Machine-learning estimates, not calculations

crystal	symmetry	system	functional	result
monoclinic HfO2	P21/c	complex of substitutional silver on the hafnium sublattice and carbon replacing a hafnium atom	ML-HSE06	pair binding energy (Ag_Hf(-3) + C_Hf(-4) → Ag_Hf–C_Hf(-7)) -1.3 eV
SiC	F-43m	interstitial He atom, q = +2, 3C	ML-r2SCAN	long-range migration barrier 1.93 eV